# Surrogate-model predictions for real and hypothetical materials (not first-principles results)

ML-r2SCAN meta-GGA run on monoclinic Fe5Co4Cu5Ir4Ru (space group Cm) finished: 400–700 nm absorption cross section per volume of a sphere in water in the small-particle limit = 10.9 μm²/μm³
ML-r2SCAN+rVV10 run on orthorhombic Rb2SrZnSb2 (space group Pmc21) finished: effective hole mass for density of states calculations = 1.00 m0
ML-r2SCAN meta-GGA run on tetragonal SrCo2Ga2 (space group I4/mmm) finished: K = 56 GPa
ML-r2SCAN meta-GGA run on trigonal Hg5Ir3Se4S7 (space group P3m1) finished: largest local moment = 0.224 μB